Surrogate-model predictions

ML-HSE06 gives an Ag atom occupying a Ga site paired with interstitial Co in zinc-blende GaP a complex binding energy with E_F at the conduction band's bottom of 0.66 eV.